According to ML-r2SCAN, Ag$_4$Au$_2$Pd (Cmmm, orthorhombic) has a shear modulus of 33.5 GPa.
According to ML-r2SCAN+U, CrO$_{24}$V$_6$W$_3$ (P1, triclinic) has a shear modulus of 42.5 GPa.
At the ML-r2SCAN level, La$_5$Pd$_2$Rh$_2$ (Cmce, orthorhombic) shows a shear modulus of 13.8 GPa.
At the ML-r2SCAN level, Bi$_3$K$_4$O$_{12}$Sb (Pmmn, orthorhombic) shows a shear modulus of 50 GPa.